# Values estimated by a neural network for materials that may not exist (not first-principles results)

1. C13H13N5O6 in P-1: ML-r²SCAN+rVV10 CBM effective mass 8.9 m_e